Values estimated by a neural network for possibly hypothetical materials.

At the ML-r2SCAN level, a-Ni38Fe33B29 (remark: a learned potential made the glass) shows a mean bond distance of 2.37 Å.